## Mg3Be9In4Te16Se2 (C2), tellurium-on-magnesium antisite (Te_Mg)
ML-DFT-HSE06 results
remark: further charges may be stable
E(+1/0) - E_VBM: 0.5 eV

## KNaLaNbO5 (P4/nmm), F on O's site
ML-DD-RSH-CAM results
remark: further charges may be stable
E(+1/0) - E_VBM: 5.6 eV

## BaZn2As2 (Pnma), holmium substituting for zinc (Ho_Zn)
ML-r²SCAN with HSE06 band edges results
remark: further charges may be stable; 4f levels left out
E(+1/0) - E_VBM: 0.8 eV

## SrSb2O4 (C2/m), missing oxygen atom (v_O)
ML-r²SCAN+rVV10 with HSE06 band edges results
remark: further charges may be stable
E(+1/0) - E_VBM: 1.9 eV

## silver ditungstate (P-1), sulfur substituting for oxygen (S_O)
ML-r²SCAN with HSE06 band edges results
remark: further charges may be stable
E(+1/0) - E_VBM: 0.5 eV

## LaMg3Bi3 (R-3), zinc substituting for magnesium (Zn_Mg)
ML-r²SCAN+rVV10 with HSE06 band edges results
remark: further charges may be stable
E(+1/0) - E_VBM: 0.0 eV

## C8H6N4O8 (P2_1/c), missing oxygen atom (v_O)
ML-DD-RSH-CAM results
remark: further charges may be stable
E(+1/0) - E_VBM: 1.5 eV

## gallium(III) nitride (F-43m), phosphorus substituting for nitrogen (P_N)
ML-r²SCAN with HSE06 band edges results
remark: further charges may be stable
E(+1/0) - E_VBM: 0.5 eV

## Sr2VN3 (Cmc2_1), vanadium-on-strontium antisite
ML-DD-RSH-CAM results
remark: further charges may be stable
E(+1/0) - E_VBM: 2.1 eV

## AlZn7AgTe5Se4 (P1), zinc-on-silver antisite (Zn_Ag)
ML-DFT-HSE06 results
remark: further charges may be stable
E(+1/0) - E_VBM: 2.1 eV

## magnesium thioaluminate (Pnma), aluminum-on-sulfur antisite (Al_S)
ML-r²SCAN with HSE06 band edges results
remark: further charges may be stable
E(+1/0) - E_VBM: 2.9 eV

## CuGeAsS (R3m), P on S's site
ML-r²SCAN with HSE06 band edges results
remark: further charges may be stable
E(+1/0) - E_VBM: 0.0 eV

## Ca4V2O9 (P2_1), vanadium-on-calcium antisite
ML-DD-RSH-CAM results
remark: further charges may be stable
E(+1/0) - E_VBM: 3.9 eV

## antifluorite lithia, lithium interstitial (Li_i)
ML-r²SCAN with HSE06 band edges results
remark: further charges may be stable
E(+1/0) - E_VBM: 6.5 eV

## InSe (R3m), I on Se's site
ML-r²SCAN+rVV10 with HSE06 band edges results
remark: further charges may be stable
E(+1/0) - E_VBM: 1.2 eV

## CdInPS (Pmm2), sulfur interstitial (S_i)
ML-DFT-HSE06 results
remark: further charges may be stable
E(+1/0) - E_VBM: 0.3 eV